Machine-learning estimates, not calculations

Crystal; Method; Remark; Result
CuPd (110)/CuAl2-structured W2B (101) stack; estimated r2SCAN+rVV10; this method has passed no lab check, and failed one on pairs that react; reversible work per unit area to separate the interface into two free surfaces 4.31 J/m²
P-6m2 NbN (10-12) on a P63/mmc Nb2GaC (10-10) substrate; estimated r2SCAN+rVV10; -; work per unit area to separate the interface into two free surfaces 2.51 J/m²
P21/c MoO2 (100) on a P63mc BeO (0001)B substrate; estimated r2SCAN+rVV10; this method failed a lab check: work of separation; work per unit area to separate the interface into two free surfaces 1.31 J/m²
Cmmm Ta5B6 (010) on a Pm-3m SrHg (110) substrate; estimated r2SCAN+rVV10; -; work per unit area to separate the interface into two free surfaces 2.61 J/m²
P63/mmc C (0001) on a Pnma TiSi (001) substrate; estimated r2SCAN+rVV10; -; work per unit area to separate the interface into two free surfaces 0.52 J/m²
Im-3m Nb (110) on a Fd-3m Ca2Ta2O7 (100) substrate; estimated r2SCAN+rVV10; this method failed a lab check: work of separation; work per unit area to separate the interface into two free surfaces 1.42 J/m²
I4/mmm VNi3 (101) on a Pnnm In4Se3 (010) substrate; estimated r2SCAN+rVV10; this method failed a lab check: work of separation; work per unit area to separate the interface into two free surfaces 1.91 J/m²
P6422 TaSi2 (0001) on a Pm-3m Ti3AlC (100) substrate; estimated r2SCAN+rVV10; -; work per unit area to separate the interface into two free surfaces 4.13 J/m²